- monoclinic Ba1 Fe1 Hg1 Ni6 O9 (space group C2): ML-r2SCAN+U shifted to the HSE06 gap estimated onset above band gap 0.384 eV
- monoclinic Au4 Ca3 Ge2 (space group C2/m): ML-r²SCAN least unscreened plasma energy over polarisations 2.70 eV
- Y2Co3Ge2 (space group C2/m): ML-r²SCAN least unscreened plasma energy over polarisations 1.84 eV
- La3BiSe3 (space group C2/m): ML-r2SCAN+rVV10 shifted to the HSE06 gap efficiency of an ideal solar cell 0.5 μm thick by direct absorption 20.9 %